Surrogate-model predictions for known or invented materials (not first-principles results):

ML-r²SCAN run on amorphous alumina with a calcium overlayer (remark: a learned potential made the glass) finished: unrelaxed work of separation = 2.82 J/m²
ML-r²SCAN run on amorphous alumina with a crystalline NbYN2 overlayer (remark: a learned potential made the glass) finished: unrelaxed work of separation = 1.94 J/m²
ML-r²SCAN run on amorphous silica with a Co3Ca overlayer (remark: a learned potential made the glass) finished: unrelaxed work of separation = 1.94 J/m²
ML-r²SCAN run on InOs on amorphous HfO2 (remark: a learned potential made the glass) finished: unrelaxed work of separation = 0.51 J/m²
ML-r²SCAN run on amorphous alumina with a crystalline Zr3Mg overlayer, with 2 interfacial O atoms per nm² (remark: a learned potential made the glass) finished: unrelaxed work of separation = 3.16 J/m²
ML-r²SCAN run on amorphous hafnium oxide with an Ag3Zn overlayer (remark: a learned potential made the glass) finished: unrelaxed work of separation = 0.71 J/m²
ML-r²SCAN run on amorphous alumina with a Mo3Zr overlayer, with 7 interfacial O atoms per nm² (remark: a learned potential made the glass) finished: unrelaxed work of separation = 2.41 J/m²
ML-r²SCAN run on amorphous zirconia with a largely disordered Y3Ni overlayer (remark: a learned potential made the glass) finished: unrelaxed work of separation = 4.82 J/m²